Estimated by a model fitted to DFT

## cubic TbHg(111) deposited on trigonal Pr2O2Se(0001)
ML-predicted r2SCAN+rVV10 results
remark: this method failed a lab check: work of separation
work of separation: 1.61 J/m²

## hexagonal AlN(0001)B deposited on hexagonal ZnO(10-10)
ML-predicted r2SCAN+rVV10 results
work of separation: 2.71 J/m²

## orthorhombic OsAs2(101) deposited on cubic SrS(100)
ML-predicted r2SCAN+rVV10 results
work of separation: 0.77 J/m²

## R3m NiS(02-21) on Pm-3n V3Sb(100)
ML-predicted r2SCAN+rVV10 results
work of separation: 3.39 J/m²

## Zr-terminated Zr2SnC(0001) (211 MAX type) with a CuPd(110) overlayer
ML-predicted r2SCAN+rVV10 results
remark: this method has passed no lab check, and failed one on pairs that react
work of separation: 4.41 J/m²

## hcp Er(10-10) deposited on cubic SrTiO3(100)
ML-predicted r2SCAN+rVV10 results
remark: this method failed a lab check: work of separation
work of separation: 2.84 J/m²

## monoclinic PbTi3O7(001) deposited on vacancy-ordered double perovskite Cs2ZrCl6(111)
ML-predicted r2SCAN+rVV10 results
work of separation: 0.46 J/m²

## tetragonal TaP(001) deposited on cubic Fe(110)
ML-predicted r2SCAN+rVV10 results
work of separation: 4.45 J/m²

## bcc V(100) deposited on kagome CoSn(10-10)
ML-predicted r2SCAN+rVV10 results
work of separation: 3.78 J/m²

## trigonal Ti2O(01-11) deposited on hexagonal ZrNi3(10-10)
ML-predicted r2SCAN+rVV10 results
work of separation: 4.01 J/m²

## Sn-terminated Ti2SnC(0001) (211 MAX type) with a Pt(111) overlayer
ML-predicted r2SCAN+rVV10 results
remark: this method has passed no lab check, and failed one on pairs that react
work of separation: 3.53 J/m²

## tetragonal TaP(001) deposited on cubic CoAl(110)
ML-predicted r2SCAN+rVV10 results
work of separation: 4.63 J/m²

## Cm AlGa3N4(010) [wurtzite (11-20)] on I41/a AgTcO4(001)
ML-predicted r2SCAN+rVV10 results
work of separation: 1.68 J/m²

## Pm-3m TiIr3(110) on Pm-3m RuAl(100)
ML-predicted r2SCAN+rVV10 results
work of separation: 5.05 J/m²

## Mg(0001) on YPO4(100) (zircon structure)
ML-predicted r2SCAN+rVV10 results
remark: this method failed a lab check: a work of adhesion's change between two substrates
work of separation: 0.7 J/m²

## cubic SrTl(110) deposited on C15 ScNi2(100)
ML-predicted r2SCAN+rVV10 results
work of separation: 2.05 J/m²

## CsCl-type TbZn(100) deposited on cubic VH2(111)
ML-predicted r2SCAN+rVV10 results
work of separation: 2.67 J/m²

## rhombohedral Pt3Te4(0001) deposited on hexagonal Zr5Al3C(0001)
ML-predicted r2SCAN+rVV10 results
work of separation: 2.15 J/m²

## cubic TiC(100) deposited on tetragonal Cs2HgO2(001)
ML-predicted r2SCAN+rVV10 results
remark: this method failed a lab check: work of separation
work of separation: 0.36 J/m²

## cubic Ir3Ge7(110) deposited on hexagonal Ti(10-10)
ML-predicted r2SCAN+rVV10 results
work of separation: 4.09 J/m²

## cubic ZrRu(110) deposited on Heusler Co2FeSi(110)
ML-predicted r2SCAN+rVV10 results
work of separation: 4.32 J/m²

## trigonal Ag2F(10-10) deposited on hexagonal NbN(10-12)
ML-predicted r2SCAN+rVV10 results
work of separation: 4.08 J/m²

## P6/mmm TaB2(0001) on Pm-3m TmIn3(111)
ML-predicted r2SCAN+rVV10 results
work of separation: 3.61 J/m²

## cubic ScAl3(111) deposited on fcc Pd(110)
ML-predicted r2SCAN+rVV10 results
work of separation: 4.29 J/m²